Output of a DFT surrogate (not simulated directly):

ML-r²SCAN+rVV10 run on VN(100)/ML PbI2 contact finished: ideal work of separation (unrelaxed) = 0.3 J/m²
ML-r²SCAN+rVV10 run on monolayer TiS3 on Hf(0001) finished: ideal work of separation (unrelaxed) = 6.5 J/m²